Surrogate-model predictions

| compound | functional | remark | work of separation [J/m²] |
|---|---|---|---|
| P63/mmc CaIn2P2(10-10) on P-3m1 CaI2(0001) | surrogate r²SCAN+rVV10 | - | 0.19 |
| cubic Cu3Au(111) deposited on trigonal hafnium ditelluride (0001) | surrogate r²SCAN+rVV10 | - | 0.88 |
| orthorhombic copper germanium telluride (101) deposited on orthorhombic zinc chloride (100) | surrogate r²SCAN+rVV10 | this method failed a lab check: work of separation | 0.57 |
| bct indium(101) deposited on C-type lutetium oxide (110) | surrogate r²SCAN+rVV10 | this method failed a lab check: work of separation | 0.88 |
| P6/mmm HfB2(10-11) on Fm-3m Pt(110) | surrogate r²SCAN+rVV10 | - | 4.91 |
| nickel monoaluminide (110)–molybdenum mononitride (0001) (δ-MoN type) interface | surrogate r²SCAN+rVV10 | this method has passed no lab check, and failed one on pairs that react | 2.89 |
| I-4 Ni3P(110) on Pm-3m CsBr(110) | surrogate r²SCAN+rVV10 | this method failed a lab check: work of separation | 0.53 |
| cubic holmium monotelluride (100) deposited on orthorhombic YGe(010) | surrogate r²SCAN+rVV10 | - | 1.18 |
| α-Al(110) deposited on ε-Ni3N(11-21) | surrogate r²SCAN+rVV10 | - | 3.42 |
| monoclinic Ni3Sn4(100) deposited on trigonal MgAl2C2(10-11) | surrogate r²SCAN+rVV10 | this method failed a lab check: work of separation | 2.32 |
| tetragonal thallium tetrafluoroaluminate (001) deposited on trigonal SrZn2As2(0001) | surrogate r²SCAN+rVV10 | - | 0.3 |
| rhombohedral PdCoO2(01-12) deposited on B2 NdCd(110) | surrogate r²SCAN+rVV10 | - | 3.02 |